At the ML-r2SCAN+rVV10 with HSE06 band edges level, cubic Si(100) covered by cubic FeSi(110) shows a ΔEv (FeSi relative to Si) of -0.15 eV.